Estimated by a model fitted to DFT

ML-HSE06 run on monoclinic HfO2, Sn-on-Hf substitution and a single Ag atom replacing Hf side by side (remark: shallow levels aren't counted) finished: -2/-3 thermodynamic level (from VBM) = 2.05 eV
ML-HSE06 run on α-Al2O3 [R-3c], substitutional Te on the O site adjacent to Sn substituting for Al finished: complex binding energy, Sn_Al(-1) + Te_O(0) → Sn_Al–Te_O(-1) = 0.77 eV
estimated r2SCAN run on Si3N4, Pd_i in charge state +1, β-phase finished: rate-limiting migration barrier = 0.24 eV
ML-estimated HSE06 run on fluorite CaF2, Ag on Ca's site next to interstitial Cl (remark: shallow levels aren't counted) finished: ε(+1/0) − E_V = 1.83 eV
ML-predicted HSE06 run on C [Fd-3m], Li on C's site next to interstitial Cu (remark: shallow levels aren't counted) finished: transition level below conduction band (+1/0) = 4.55 eV
ML-estimated HSE06 run on 4H-SiC [P63mc], bismuth on the carbon site next to silicon on the carbon site finished: binding energy (positive if they attract) (Bi_C(+1) + Si_C(0) → Bi_C–Si_C(+1)) = -0.01 eV
ML-estimated HSE06 run on zinc-blende InP, Ga on P's site next to interstitial K finished: binding energy (positive if they attract) (between neutral defects) = 1.09 eV
surrogate HSE06 run on β-Ga2O3, F occupying one O site in the first coordination shell of Cl at an interstitial site finished: binding energy (positive if they attract) (F_O(+1) + Cl_i(+1) → F_O–Cl_i(+2)) = -0.19 eV
ML-HSE06 run on quartz-type GeO2, Na atom at an interstitial site beside Y at a Ge site finished: binding energy of the -2 complex = 0.21 eV
ML-estimated HSE06 run on bixbyite In2O3 [Ia-3], first-neighbour pair formed by interstitial Cu and Zr occupying one In site finished: binding energy (positive if they attract) (Zr_In(+1) + Cu_i(+2) → Zr_In–Cu_i(+3)) = -0.69 eV
ML-predicted HSE06 run on rhombohedral LaAlO3, Si replacing an Al atom beside Fe on the La site finished: binding energy of the pair in charge state +2 = 0.03 eV
surrogate HSE06 run on monoclinic ZrO2, C on O's site next to Cu on Zr's site (remark: shallow levels aren't counted) finished: transition level above valence band (-2/-4) = 3.98 eV